crystal, symmetry, system, functional, remark, result
monoclinic InGa2Te3, C2/m, N at the Te position, ML-r2SCAN+rVV10 with HSE06 band edges, further charges may be stable, (+/0) defect level above the top of the valence band 0.09 eV
C8H3F2CuNO4, P21/c, -, ML-r2SCAN+rVV10, -, effective mass of holes 13.9 mₑ